Mg3O5Ti (space group Aem2) by ML-PBE0 => total (electronic + ionic) dielectric constant 20
Gd4Mn3O12 (space group P-1) by ML-r2SCAN+U and HSE06 => total (electronic + ionic) dielectric constant 18
Ba2Ge3O8 (space group C2/m) by ML-r2SCAN0 => total (electronic + ionic) dielectric constant 12
O6Te2Th (space group Pbcn) by ML-DFT (r2SCAN) => total (electronic + ionic) dielectric constant 21
Ga4O5 (space group C2/c) by ML-r2SCAN, with HSE06's ε∞ => total (electronic + ionic) dielectric constant 11
IO4PSr2 (space group P-1) by ML-DFT (r2SCAN) => total (electronic + ionic) dielectric constant 9
Bi2O5V (space group C2/c) by ML-r2SCAN+U and HSE06 => total (electronic + ionic) dielectric constant 28
CaZnSi2P4 (space group I-4) by ML-r2SCANh => total (electronic + ionic) dielectric constant 14
ordered CaSn0.5Ge0.5N2 (space group Pmn2_1) by ML-r2SCANh => total (electronic + ionic) dielectric constant 11
CuF7Nb (space group Imma) by ML-r2SCAN and HSE06 => total (electronic + ionic) dielectric constant 5.8
BaF5Sc (space group P-1) by ML-DFT (r2SCAN) => total (electronic + ionic) dielectric constant 11
niobium oxide arsenate (space group P2_1/c) by ML-r2SCAN+U+rVV10 => total (electronic + ionic) dielectric constant 19